Machine-learning estimates for real and hypothetical materials (not first-principles results)

ML-r2SCAN meta-GGA run on orthorhombic NbCuSn (#62) finished: Im ε_inter at ħω = 3 eV = 16
ML-r2SCAN meta-GGA run on tetragonal Mg3Ca7Ga2 (#139) finished: Im ε_inter at ħω = 3 eV = 5.0